Formula, Space group, Case, Theory, Result
CdPbTeO6(10-12) surface, "P-31c, no. 163", -, ML-r²SCAN, IP 7.24 eV
Rh5Ni5Ca4Na4(001) surface, "P2/m, no. 10", -, ML-RPBE, energy of oxygen adsorption with the revised Perdew–Burke–Ernzerhof (RPBE) functional -0.42 eV
ordered KSi3.5Sn3.5Ag7Te15, "P1, no. 1", -, ML-r2SCANh, static dielectric constant 17.2
AlCrF6, R-3, "(10-14) surface, from the bulk band edges", ML-HSE, IP 10.99 eV